Machine-learning estimates, not calculations

Within surrogate r2SCAN+rVV10, a P6/mmm AlB2(10-12)/Pm-3m HoHg(110) stack is found to have an interfacial work of separation of 2.7 J m-2.

a R-3c Ti2O3(11-20)/I4/mmm In(001) stack was studied in surrogate r2SCAN+rVV10, where its interfacial work of separation equals 0.9 J m-2.